{"compound": "Ag2Gd2O2TeSe", "space_group": "P4mm", "system": "V_Te, under the most favorable growth conditions for the defect", "method": "ML-r²SCAN with HSE06 band edges", "remark": "further charges may be stable", "formation energy with Fermi level at valence band top (charge 0) [eV]": 1.6}
{"compound": "Hg3I4Cl2", "space_group": "C2/m", "method": "ML-HSE06", "estimated least direct gap [eV]": 2.8}
{"compound": "Th2Pd2VO6", "space_group": "C2/m", "method": "ML-r2SCAN", "mean field temperature [K]": 133}
{"compound": "Al23Zn4", "space_group": "P6_3/mmc", "method": "ML-r2SCAN", "vibrational free energy (50 K) [meV/atom]": 38}